Estimated by a model fitted to DFT

Compound, Method, Remark, Work of separation [J/m²]
CoAl(110)/scheelite-structured HfGeO4(001) stack, ML-predicted r2SCAN+rVV10, this method failed a lab check: a work of adhesion's change between two substrates, 1.56
orthorhombic Nb2B3(010) on a cubic CsBr(110) substrate, ML-predicted r2SCAN+rVV10, this method failed a lab check: work of separation, 0.54
hcp Er(10-11) on an orthorhombic FeAl6(100) substrate, ML-predicted r2SCAN+rVV10, -, 2.9
orthorhombic Ti6Ge5(010) on a fcc Cu(111) substrate, ML-predicted r2SCAN+rVV10, -, 2.77
TaN(10-10) [P-6m2] on an anti-ThCr2Si2-type La2BiO2(103) substrate, ML-predicted r2SCAN+rVV10, -, 1.24
hexagonal Ru(10-11) on an orthorhombic YSi(010) substrate, ML-predicted r2SCAN+rVV10, -, 3.15
orthorhombic NiSi(001) on a monoclinic BiVO4(010) substrate, ML-predicted r2SCAN+rVV10, this method failed a lab check: work of separation, 1.47
triclinic Nb2Se9(001) on a cubic CdS(100) substrate, ML-predicted r2SCAN+rVV10, -, 0.26
Pm-3m LiTl(110) on Pm-3m Ca3SnO(110), ML-predicted r2SCAN+rVV10, this method failed a lab check: work of separation, 0.91
orthorhombic SrGa2Te4(110) on an orthorhombic RuSb2(010) substrate, ML-predicted r2SCAN+rVV10, -, 0.86
cubic CoSi(110) on a perovskite NdRhO3(100) substrate, ML-predicted r2SCAN+rVV10, this method failed a lab check: work of separation, 2.82
L12 CuAu3(110) on a trigonal La2O3(01-11) substrate, ML-predicted r2SCAN+rVV10, this method failed a lab check: work of separation, 1.02